Calculated results with some random noise added

- NiSi (space group Pnma), B atom at an interstitial site, orthorhombic: approximate r2SCAN long-range migration barrier (along [1 0 0]) 0.96 eV
- α-Al2O3, germanium in place of one aluminum atom paired with a vacancy on the oxygen site: approximate HSE06 (remark: Ge_Al–v_O can rearrange into a lower defect) binding energy of the -1 complex 1.58 eV
- 4H-SiC (space group P63mc), first-neighbour pair formed by Ti at a site normally held by Si and Be on the Si sublattice: approximate HSE06 fixed-charge binding energy (q = 0) 0.54 eV
- wurtzite ZnO, interstitial H beside N substituting for O: approximate HSE06 binding energy associated with N_O(-1) + H_i(+1) → N_O–H_i(0) 1.7 eV